rhombohedral BeB12H12 (space group R-3) by ML-HSE06 => estimated VBM–CBM gap 6.59 eV
monoclinic Al(RuO3)2 (space group P21/c) by ML-HSE06 => estimated VBM–CBM gap 0.75 eV
rhombohedral La3YTi4O14 (space group R-3m) by ML-DD-r2SCANH with spin-orbit coupling => estimated VBM–CBM gap 4.97 eV
BaCa2SnO5 (space group I4/mcm) by ML-HSE06 => estimated VBM–CBM gap 3.72 eV
ZnIr2Se4 (space group Fd-3m) by ML-HSE06+D3 => estimated VBM–CBM gap 1.63 eV
rhombohedral K3H5F8 (space group R-3m) by ML-HSE06 => estimated VBM–CBM gap 9.73 eV
trigonal RbNa2In3Ti6N12 (space group P-3m1) by ML-HSE06 => estimated VBM–CBM gap 1.49 eV
tetragonal RaCaGe2Se4 (space group P4/mmm) by ML-HSE06 => estimated VBM–CBM gap 0.83 eV
monoclinic BaZr2Sn2O9 (space group P21) by ML-DD-r2SCANH with spin-orbit coupling => estimated VBM–CBM gap 5.74 eV
rhombohedral Ti5Co2C3 (space group R-3m) by ML-HSE06 => estimated VBM–CBM gap 0.00 eV
rhombohedral Co(OH)F (space group R3m) by ML-HSE06 => estimated VBM–CBM gap 4.37 eV
monoclinic Cd2SeO5 (space group C2/c) by ML-HSE06 => estimated VBM–CBM gap 2.46 eV
cubic Nd4Mo2O (space group Fd-3m) by ML-HSE06 (remark: 4f levels left out) => estimated VBM–CBM gap 0.00 eV
rhombohedral CdCoSiTiO6 (space group R3) by ML-HSE06 => estimated VBM–CBM gap 3.83 eV
monoclinic Li4Al3GaSn4Te12S4 (space group P21/c) by ML-DD-r2SCANH with spin-orbit coupling => estimated VBM–CBM gap 1.95 eV
triclinic C22H18CuLu2N2O18 (space group P-1) by ML-HSE06 => estimated VBM–CBM gap 4.02 eV